Machine-learning estimates, not calculations

## MAX-phase Ti2GaN(0001) on a cubic ZnAl2O4(110) substrate
ML-r²SCAN+rVV10 results
remark: this method failed a lab check: work of separation
ideal work of separation (W_sep): 2.66 J m-2

## body-centered cubic Ta(100) on an orthorhombic CaTi2O4(001) substrate
ML-r²SCAN+rVV10 results
ideal work of separation (W_sep): 2.5 J m-2

## Mn5Si3-type Y5Si3(10-10) on a face-centered cubic Au(100) substrate
ML-r²SCAN+rVV10 results
ideal work of separation (W_sep): 3.33 J m-2

## rutile-type IrO2(110) on a cubic BaMoO3(100) substrate
ML-r²SCAN+rVV10 results
ideal work of separation (W_sep): 2.72 J m-2

## tetragonal Co2B(101) on a MgCu2-type YNi2(100) substrate
ML-r²SCAN+rVV10 results
ideal work of separation (W_sep): 3.94 J m-2

## L12 VRh3(100) on a cubic ZrRu(100) substrate
ML-r²SCAN+rVV10 results
ideal work of separation (W_sep): 4.81 J m-2

## Fd-3m ZnAl2O4(100) on Fm-3m LiCl(100)
ML-r²SCAN+rVV10 results
ideal work of separation (W_sep): 0.91 J m-2

## Pnma PdGe(111) on Fm-3m Cu(110)
ML-r²SCAN+rVV10 results
ideal work of separation (W_sep): 2.6 J m-2